HgYAgS3 (C2/m)
functional: ML-r2SCAN+rVV10
hole mass: 0.7 m_e

a-Sc0.7Mg0.3O1.35/InGaAs2 stack
functional: ML-r2SCAN with hybrid band edges
remark: a learned potential made the glass; this method failed a lab check
electron barrier: 2.8 eV

TiPt6Al (Fm-3m)
functional: ML-r2SCAN meta-GGA
bulk modulus: 254 GPa

Cr5 H1 S1 (P4/mmm, no. 123)
functional: ML-r2SCAN meta-GGA
resistivity at 300 K: 42 μΩ cm

As2 Rh1 (P2_1/c, no. 14)
functional: ML-HSE06 hybrid DFT
electronic permittivity: 20

In2 Mg1 Sr3 (P-3m1, no. 164)
functional: ML-r2SCAN meta-GGA
estimated band gap: 0.0 eV

Os(0001) on Zr-ended SrZrO3(101) (orthorhombic perovskite structure)
functional: ML-r2SCAN+rVV10 with HSE06 band edges
electron barrier: 2.3 eV

Br5 Nb14 (Pnma, no. 62), Nb_Br + Br_Nb antisite pair, charge: 0
functional: ML-r2SCAN meta-GGA
energy to exchange two nearby atoms: 1.9 eV